Machine-learning estimates, not calculations

monoclinic hafnium(IV) oxide, Cu-Si pair (Cu_i–Si_O)
functional: estimated HSE06
remark: shallow levels aren't counted
transition level above valence band (+7/+5): 1.84 eV

α-aluminum(III) oxide in R-3c, Cu-Be pair (Cu_i–Be_Al)
functional: ML-HSE06
binding energy (positive if they attract) (Be_Al(-1) + Cu_i(-1) → Be_Al–Cu_i(-2)): 0.29 eV

alpha-gallium mononitride, N-La pair (N_i–La_Ga)
functional: surrogate HSE06
binding energy (positive if they attract) (La_Ga(0) + N_i(0) → La_Ga–N_i(0)): 0.26 eV

hafnium zirconate in Pc, Li-Ca pair (LiHf–CaHf), alloy with ordered site occupancy
functional: ML-predicted HSE06
binding energy (positive if they attract) (Ca_Hf(0) + Li_Hf(+1) → Ca_Hf–Li_Hf(+1)): 1.42 eV

carborundum in F-43m, diffusion of Si-site In via Si vacancies, 3C, q=0
functional: ML-predicted HSE06
migration barrier: 6.58 eV

diamond cubic elemental silicon in Fd-3m, Ga-Al pair (GaSi–AlSi)
functional: estimated HSE06
binding energy (positive if they attract) (Al_Si(-1) + Ga_Si(-1) → Al_Si–Ga_Si(-2)): -0.67 eV